Estimates, from a fitted model

# ML-estimated band gap [eV]; ML-estimated polycrystalline shear modulus [gigapascals]; ML-estimated bulk modulus K [GPa]
SiNF is 6.93 63 69
Y3Sb0.97Ta0.03O7 is 4.81 87 159
GaSb0.4As0.6 is 0.80 40.8 67
Bi3S4 is 1.10 19.7 37.9
O4SiC4 is 4.90 11.5 23.0
Mg0.44Mn0.56GeN2 is 2.75 80 161
IrKO2 is 1.96 62 132
GaLuO3 is 4.55 84 187
LaFe2GdO6 is 2.10 80 170
GaSr2AsO6 is 3.77 89 170
KGeBiSe4 is 1.45 11.1 19.3
LiAl2CuS4 is 3.70 29.9 73
Ag3TmS3 is 1.72 20.5 62
Mo0.06W0.94Se2 is 1.58 37.2 50.0
As8Cl2O11 is 3.94 13.7 18.6
MnEu2Si2S6O is 2.54 23.1 51